Values estimated by a neural network for known or invented materials (not simulated directly).

With ML-HSE06 with spin–orbit coupling, we obtain for the In₀.₅₆₂₅Al₀.₁₂₅Ga₀.₃₁₂₅P/Al₀.₉₃₇₅Ga₀.₀₆₂₅As heterojunction on GaP₀.₈₁₂₅Sb₀.₁₈₇₅(110) (remark: this method failed a lab check) a ΔEc (second layer relative to the first layer) of -0.2 eV. Calculations on the In₀.₁₂₅Al₀.₈₇₅As/In₀.₅₆₂₅Al₀.₂₅Ga₀.₁₈₇₅P heterojunction on InP(001) with ML-HSE06 with spin–orbit coupling (remark: this method failed a lab check) yield a ΔEc (second layer relative to the first layer) of 0.0 eV. With ML-HSE06 with spin–orbit coupling, we obtain for CdS0.875Te0.125/AlAs0.9375P0.0625 on InP(001) (remark: this method failed a lab check) a ΔEc (second layer relative to the first layer) of 0.7 eV. Calculations on the In₀.₅₆₂₅Al₀.₀₆₂₅Ga₀.₃₇₅As/Cd₀.₄₃₇₅Mg₀.₅₆₂₅S₀.₄₃₇₅Se₀.₅₆₂₅ heterojunction on InP(001) with ML-HSE06 with spin–orbit coupling (remark: this method failed a lab check) yield a ΔEc (second layer relative to the first layer) of 0.5 eV.